{"formula": "MnSnSe3", "sg": "P21/m", "xc": "ML-DFT-r2SCAN", "magnetisation μ_0M [T]": 0.349}